Surrogate-model predictions

Within ML-predicted r²SCAN+rVV10, Cs2P3 (100) deposited on ferroelectric orthorhombic HfO2 (110) is found to have a work of separation of 0.74 J m-2.
TiAl (001) deposited on Pa (101) was studied in ML-predicted r²SCAN+rVV10, where its work of separation equals 3.56 J m-2.
Im-3m Ta(110) on R-3m NaScO2(10-14) was studied in ML-predicted r²SCAN+rVV10 (remark: this method failed a lab check: work of separation), where its work of separation equals 0.99 J m-2.
Pm-3m LaZn(100) on Pca21 ZrO2(110) was studied in ML-predicted r²SCAN+rVV10 (remark: this method failed a lab check: work of separation), where its work of separation equals 2.05 J m-2.
Within ML-predicted r²SCAN+rVV10, Rh (100) deposited on AuSn4 (110) is found to have a work of separation of 3.36 J m-2.
YbIn (100) deposited on MoB2 (10-11) was studied in ML-predicted r²SCAN+rVV10, where its work of separation equals 2.99 J m-2.
Ce(001) on Al-ended Nb2AlC(0001) (211 MAX structure) was studied in ML-predicted r²SCAN+rVV10 (remark: this method has passed no lab check, and failed one on pairs that react), where its work of separation equals 2.66 J m-2.
Cmcm YSi(001) on P4mm PbTiO3(100) was studied in ML-predicted r²SCAN+rVV10 (remark: this method failed a lab check: work of separation), where its work of separation equals 1.99 J m-2.
Within ML-predicted r²SCAN+rVV10, Im-3m Mo(100) on Pm-3m LaZn(110) is found to have a work of separation of 3.43 J m-2.
Within ML-predicted r²SCAN+rVV10, TiTe2 (0001) deposited on Zr2Se (010) is found to have a work of separation of 1.5 J m-2.
NiB (010) deposited on BaGeO3 (001) was studied in ML-predicted r²SCAN+rVV10 (remark: this method failed a lab check: work of separation), where its work of separation equals 0.73 J m-2.
Within ML-predicted r²SCAN+rVV10, a film of Al (001) on MoB (112) (remark: this method has passed no lab check, and failed one on pairs that react) is found to have a work of separation of 3.15 J m-2.
Within ML-predicted r²SCAN+rVV10, MgAu (111) deposited on TiAl (110) is found to have a work of separation of 2.44 J m-2.
Within ML-predicted r²SCAN+rVV10, Ra (100) deposited on Y2Ti2O7 (100) (remark: this method failed a lab check: work of separation) is found to have a work of separation of 1.12 J m-2.
Fm-3m NaBr(100) on P-3m1 MgI2(0001) was studied in ML-predicted r²SCAN+rVV10, where its work of separation equals 0.17 J m-2.
P41212 MgAs4(100) on P-4m2 Si3Ge(110) [diamond structure (100)] was studied in ML-predicted r²SCAN+rVV10, where its work of separation equals 1.33 J m-2.